## La impurity in Rh at T = 650 K
ML-r2SCAN results
segregation free energy at grain boundaries (ΔF_seg): -1.8 eV

## In impurity in Ni at T = 800 K
ML-r2SCAN results
segregation free energy at grain boundaries (ΔF_seg): -0.7 eV

## Rh impurity in Ni at T = 800 K
ML-r2SCAN results
segregation free energy at grain boundaries (ΔF_seg): -0.2 eV

## Te impurity in Ni at T = 550 K
ML-r2SCAN results
segregation free energy at grain boundaries (ΔF_seg): -0.9 eV

## Tl in Cu at 450 K
ML-r2SCAN results
segregation free energy at grain boundaries (ΔF_seg): -0.8 eV

## H impurity in Mo at T = 800 K
ML-r2SCAN results
segregation free energy at grain boundaries (ΔF_seg): -0.8 eV

## P impurity in Al at T = 450 K
ML-r2SCAN results
segregation free energy at grain boundaries (ΔF_seg): -0.6 eV

## Sn impurity in Al at T = 450 K
ML-r2SCAN results
segregation free energy at grain boundaries (ΔF_seg): -0.7 eV

## Zr impurity in Al at T = 850 K
ML-r2SCAN results
segregation free energy at grain boundaries (ΔF_seg): -0.4 eV

## Ca in Ti at 900 K
ML-r2SCAN results
segregation free energy at grain boundaries (ΔF_seg): -0.3 eV

## La in Ru at 750 K
ML-r2SCAN results
segregation free energy at grain boundaries (ΔF_seg): -1.6 eV

## N impurity in Cu at T = 900 K
ML-r2SCAN results
segregation free energy at grain boundaries (ΔF_seg): -0.6 eV

## Pd impurity in Al at T = 600 K
ML-r2SCAN results
segregation free energy at grain boundaries (ΔF_seg): -0.4 eV

## Tl impurity in Al at T = 800 K
ML-r2SCAN results
segregation free energy at grain boundaries (ΔF_seg): -0.7 eV

## Ge impurity in Cu at T = 850 K
ML-r2SCAN results
segregation free energy at grain boundaries (ΔF_seg): -0.4 eV

## Ru impurity in Rh at T = 450 K
ML-r2SCAN results
segregation free energy at grain boundaries (ΔF_seg): -0.1 eV

## Au in Ti at 500 K
ML-r2SCAN results
segregation free energy at grain boundaries (ΔF_seg): -0.3 eV

## N impurity in Rh at T = 550 K
ML-r2SCAN results
segregation free energy at grain boundaries (ΔF_seg): -0.9 eV

## B impurity in Ni at T = 800 K
ML-r2SCAN results
segregation free energy at grain boundaries (ΔF_seg): -1.6 eV

## Ta in Al at 600 K
ML-r2SCAN results
segregation free energy at grain boundaries (ΔF_seg): -0.3 eV

## Ni impurity in Rh at T = 700 K
ML-r2SCAN results
segregation free energy at grain boundaries (ΔF_seg): -0.2 eV

## Nb impurity in Mo at T = 450 K
ML-r2SCAN results
segregation free energy at grain boundaries (ΔF_seg): -0.2 eV

## P impurity in Ir at T = 650 K
ML-r2SCAN results
segregation free energy at grain boundaries (ΔF_seg): -1.8 eV

## Te in Ni at 750 K
ML-r2SCAN results
segregation free energy at grain boundaries (ΔF_seg): -0.9 eV

## La impurity in Ni at T = 700 K
ML-r2SCAN results
segregation free energy at grain boundaries (ΔF_seg): -2.2 eV

## Te impurity in Ru at T = 550 K
ML-r2SCAN results
segregation free energy at grain boundaries (ΔF_seg): -1.0 eV

## Sc impurity in Cu at T = 450 K
ML-r2SCAN results
segregation free energy at grain boundaries (ΔF_seg): -0.9 eV

## calcium in hexagonal close-packed cobalt at 500 K
ML-r2SCAN results
segregation free energy at grain boundaries (ΔF_seg): -1.4 eV

## I impurity in Cu at T = 550 K
ML-r2SCAN results
segregation free energy at grain boundaries (ΔF_seg): -1.3 eV

## O impurity in Cu at T = 500 K
ML-r2SCAN results
segregation free energy at grain boundaries (ΔF_seg): -0.9 eV

## Be impurity in Ti at T = 700 K
ML-r2SCAN results
segregation free energy at grain boundaries (ΔF_seg): -0.4 eV

## Re impurity in Ni at T = 800 K
ML-r2SCAN results
segregation free energy at grain boundaries (ΔF_seg): -0.2 eV